Estimates, from a fitted model

compound | ML-estimated Debye temperature [K]
Ag$_{3}$Ni$_{2}$PSe$_{4}$S$_{2}$ | 192
SrFe2O3 | 404
Lu$_{0.59}$Sm$_{0.41}$MnSi | 341
Mn$_{3}$Gd$_{2}$Si$_{5}$ | 447
CeIrGe2 | 236
Rh0.88Ru0.12 | 476
CaNaAs | 328
EuBrIn$_{2}$ | 161
Ga$_{3}$NiEu | 260
Ni$_{5}$SrSb$_{3}$ | 286
Cs$_{3}$Si$_{4}$Au | 171
BaRh2Al9 | 415
Sr$_{2}$Mn$_{3}$Os$_{2}$O$_{2}$ (I4/mmm) | 266
Zr$_{14}$P$_{9}$ | 362
Mn$_{2}$Ge$_{5}$PbO$_{11}$ | 373
Li$_{10}$CaSb$_{4}$ | 347
Gd0.56Y0.44Ni5 | 368
Yb$_{2}$SiW$_{5}$ | 264
Ga$_{2}$BaGe$_{2}$S$_{8}$ | 267
AgTbSe$_{2}$ | 206
TlB$_{3}$Ge$_{4}$ (Pmmm) | 335
LaAl$_{0.26}$Ni$_{4.74}$ | 371
Hf$_{4}$Pr$_{4}$Si$_{7}$ | 354
LaN2 | 391
Au$_{2}$AlCo | 264
Nb$_{5}$Mo$_{1.98}$Re$_{0.02}$ | 315
Rh$_{2}$SnPd | 285
Bi$_{2}$Ni$_{0.1}$Pt$_{3.4}$S$_{2}$ (C2/m) | 133
Si$_{6}$LuBi$_{6}$ | 199
Cs$_{3}$H$_{16}$N$_{3}$O$_{2}$ | 210
Mn0.5Pb0.33Te3.97Bi2.17O0.03 | 158
Au0.17Pd0.83Te2 | 206